To the reader: each result here is what a machine-learned model estimates the named functional would give, not a calculation or measurement. Some random noise has been added.

We report the surrogate r2SCAN meta-GGA dopant segregation energy (best interface site relative to the semiconductor interior, negative if the interface is preferred) for an extra Cu atom between lattice sites at the boundary between Si(111) and a film of Yb$_{3}$Ge$_{5}$ (AlB2 type with ordered vacancies) (remark: an idealized interface) as -0.5 eV.
Method: surrogate HSE06 hybrid DFT; property: association energy (positive if bound) for neutral pair from neutral constituents; structure: O_N-Ag_i in zincblende boron nitride; value: about 2.37 eV.
Method: surrogate HSE06 hybrid DFT; property: association energy (> 0 is attractive) for neutral defects; structure: a pair made of an interstitial Li atom and an interstitial S atom in ordered Hf0.5Zr0.5O2 (Pc, #7, an ordered alloy); value: about 2.9 eV.
Evaluating the segregation energy (minimum dopant energy over interface sites minus its energy within the semiconductor) for a single Zn atom replacing Ge at an interface site in the Li/Ge(100) stack (remark: an idealized interface) with surrogate r2SCAN meta-GGA gives -1.3 eV.
At the surrogate HSE06 hybrid DFT level, the binding energy (positive if they attract) (between neutral defects) for the O_i–F_P complex in zinc blende GaP is 3.1 eV.
The surrogate r2SCAN meta-GGA result for the segregation energy (minimum dopant energy over interface sites minus its energy within the semiconductor) of an interface between Pt$_{2}$Si and Si(110) containing a single Na interstitial (remark: an idealized interface) is -0.9 eV.
We consider a vacancy of Al next to Ga on La's site in rhombohedral LaAlO3 (R-3c), for which the surrogate HSE06 hybrid DFT binding energy (positive if they attract) (between neutral defects) is 1.33 eV.
For substitutional C on the Zn site next to substitutional Ba on the Zn site in zinc-blende ZnSe (#216), the binding energy (positive if they attract) (between neutral defects) at the surrogate HSE06 hybrid DFT level of theory is 0.6 eV.
Entry for a complex of a Na-on-Ge substitution and Nb at an interstitial site in zinc-blende Si<sub>0.5</sub>Ge<sub>0.5</sub> (an ordered alloy): surrogate HSE06 hybrid DFT binding energy (positive if they attract) (between neutral defects) = 2.61 eV.
The predicted relaxed adhesion energy (work per area to split the interface, minimized over which surface keeps the impurity) for the Cu(001)/N-terminated tungsten carbide-structured TaN(0001) interface with 10.6 O atoms per square nanometre (remark: this method has passed no lab check, and failed one on pairs that react), using surrogate r2SCAN+rVV10, is 0.83 J m-2.
For the film-substrate work of separation (including relaxation, with the impurity remaining on the surface where it is more stable) of Sn(100) bonded to V-terminated SrVO$_{3}$(001) with P at a dose of 1.4e15 cm^-2 in between (remark: this method has passed no lab check, and failed one on pairs that react), surrogate r2SCAN+rVV10 yields 1.10 J m-2.
Checked the surrogate HSE06 hybrid DFT interstitial trapping energy for interstitial Zr added to a complex of one vacancy and two Al on adjoining lattice sites in Si-I (remark: all defects neutral) and got about 2.3 eV.
With the surrogate HSE06 hybrid DFT functional, the Eb (neutral pair from neutral constituents, > 0 is attractive) for the Re_Sr-Zn_Sr complex in tetragonal SrTiO3 (I4/mcm) works out to 0.3 eV.
Surrogate r2SCAN+rVV10 puts the relaxed film-substrate work of separation for the Sb(0001)/Si-terminated CoSi(111) stack with a sheet density of 2.3e14 F atoms per cm² between the layers (remark: this method has passed no lab check, and failed one on pairs that react) at 0.9 J m-2.
The surrogate HSE06 hybrid DFT prediction for the complex binding energy for neutral defects (energy released on pairing) of interstitial gold neighboring interstitial titanium in cubic CdTe is about 1.88 eV.
With exchange and correlation described by surrogate r2SCAN meta-GGA, the interfacial segregation energy (energy at the preferred interface site, taking the semiconductor interior as zero) for Mo at an interstitial site sitting between the Nb$_{6}$C$_{5}$ (relaxed from COD 1536531) film and the Si(111) surface (remark: an idealized interface) is -2.02 eV.
The surrogate HSE06 hybrid DFT number for the pair binding energy for neutral pair from neutral constituents (isolated defects minus complex) of the (H_Si + Co_Si) complex in diamond cubic Si (Fd-3m, no. 227) is 1.7 eV.
Going by surrogate HSE06 hybrid DFT, the association energy (positive if bound) for neutral pair from neutral constituents for a vanadium interstitial complexed with F substituting for Se in 2H-tungsten diselenide should be 2.3 eV.
